- C4H6BSrF5N2 (C2/c, #15): ML-r2SCAN+rVV10 hydrostatic bulk modulus 21 GPa
- Li3CrTe3S (R3m, #160): ML-r²SCAN hydrostatic bulk modulus 25 GPa
- LaY2Ti12Pd4Pt (C2/m, #12): ML-r²SCAN hydrostatic bulk modulus 110 GPa
- YAuZn (P-62m, #189): ML-r²SCAN hydrostatic bulk modulus 94 GPa